# Output of a DFT surrogate for materials that may not exist (not simulated directly)

| Crystal | Symmetry | Functional | Remark | Result |
|---|---|---|---|---|
| C9Sc3Ta2W4 | R-3m, #166 | ML-r²SCAN | - | modulus of elasticity in tension 514 GPa |
| PtS5Sn2Sr2 | I-4m2, #119 | ML-r²SCAN | - | AU 1.41 |
| RhInW2O8 | C2/c | ML-r²SCAN | - | vibrational Helmholtz free energy at 50 K 69.6 meV/atom |
| Mg8PdSc2 | P-3m1, #164 | ML-r²SCAN | - | ρ0 × λ 17.7 ×10⁻¹⁶ Ω m² |
| Ba2InPd4Sb3 | P-4m2, #115 | ML-r2SCAN+rVV10 | - | minimum Drude plasma frequency over polarization directions 3.00 eV |
| CGaZr2 | R-3m, #166 | ML-r²SCAN | - | ρ_calc 6.45 g/cc |
| W5Si3 on Si(111), with segregated B | - | ML-r2SCAN with HSE06 band edges | this method failed a lab check | Schottky barrier Φp 0.46 eV |
| InP0.4375As0.5625/CdTe0.8125S0.1875 heterojunction, coherently strained to (001)-oriented CdS0.1875Te0.8125 | - | ML-HSE06+SOC | - | estimated band gap of InAs0.5625P0.4375 0.292 eV |
| Ca3F4O12Sb4Zn | P3, #143 | ML-r2SCAN+rVV10 shifted to the HSE06 gap | - | refractive index at 589 nm 1.81 |
| Ir4SiSn3Y2 | P-4m2, #115 | ML-r²SCAN | - | max. plasma freq. 4.11 eV |
| CCs2F6 | Fm-3m, #225 | ML-r²SCAN | - | estimated minimum direct band gap 7.67 eV |
| MgSb2Sr2 | Cmc21, #36 | ML-r2SCAN+rVV10 and r2SCAN | - | maximum thickness-shear electromechanical coupling coefficient k² 12.3 % |